# Output of a DFT surrogate for materials that may not exist

ML-r²SCAN predicts that AuPd₂Y₂ [Cmcm] has an incompressibility of 102 GPa.

ML-r²SCAN with HSE06 band edges predicts that the AlGaSb₂(110)–Ti₂Ga interface (remark: this method failed a lab check) has an n-type Schottky barrier height of 0.4 eV.

ML-HSE predicts that MnZn₄O₅ [Cm] has a high-frequency dielectric constant ε_∞ of 3.9.

ML-HSE gives Sr3MoO5Br2 [Cmcm] a predicted E_g of 4.4 eV.

ML-r²SCAN and r²SCAN+rVV10 gives C₂₄H₁₆O₄ [C2] a static dielectric constant of 3.9.

ML-G0W0 with spin-orbit coupling predicts that PtMg₉Si₁₀P₂₀ [I-4] has a predicted E_g of 1.2 eV.

ML-r²SCAN gives the (100) surface of USr₂O₅ [C2/c] a valence band maximum below the vacuum level of 4.3 eV.

ML-r²SCAN and PBEsol predicts that Sc₂Mg₂O₅ [P2₁/c] has a static dielectric constant of 17.

ML-RPBE gives the (100) surface of HfGa7Sb8 [F-43m] a RPBE-calculated nitrogen adsorption energy ΔE_N* of 0.4 eV.

ML-r²SCAN gives the a-HfO₂/crystalline Sc₃Hf interface (remark: a learned potential made the glass) a work of separation with slabs frozen at the interface geometry of 4.4 J m⁻².

ML-r²SCAN+rVV10 predicts that VAgP₂Se₆ [P1] has a formation energy from the elements of -0.4 eV atom⁻¹.

ML-r²SCAN predicts that the a-SiO₂/crystalline TaZrN₂ interface (remark: a learned potential made the glass) has a work of separation with slabs frozen at the interface geometry of 0.6 J m⁻².